All values below are estimates from a machine-learned model of what the named method would give, not calculations or measurements. Some random noise has been added.

Turning to Ag(001)/ZrO2(001) (tetragonal zirconia structure) with Mn at a coverage of 1.00 ML between film and substrate (remark: not checked against measurements), the surrogate r2SCAN meta-GGA interfacial work of separation amounts to about 2.4 J/m2.
In this work, the interface segregation energy (referenced to the dopant inside the semiconductor, negative if the best interface site attracts it) for one Ga atom in place of a host Si atom sitting between the Eu film and the SiGe(001) surface (remark: an idealized interface) at the surrogate r2SCAN meta-GGA level is about -1.4 eV.
Property: interfacial work of separation (both surfaces relaxed, impurity retained by the one that binds it more strongly); system: the interface between TiN(001) and TiSi2(001) (C49 structure) containing an amount of F equivalent to 0.60 ML (remark: this method has passed no lab check, and failed one on pairs that react); surrogate r2SCAN+rVV10 value: 1.3 J/m2.
We consider C on Si's site next to Ga on Si's site in zinc-blende SiGe (F-43m, an ordered alloy), for which the surrogate HSE06 hybrid DFT pairing energy (positive if bound) for neutral pair from neutral constituents is about 0.5 eV.
